Estimated by a model fitted to DFT

| compound | space group | system | functional | remark | (1-/2-) level's depth below the conduction band minimum [eV] |
|---|---|---|---|---|---|
| monoclinic hafnia | P2_1/c | copper interstitial defect neighboring a sodium interstitial defect (Cu_i–Na_i) | surrogate HSE06 | shallow levels aren't counted | 0.02 |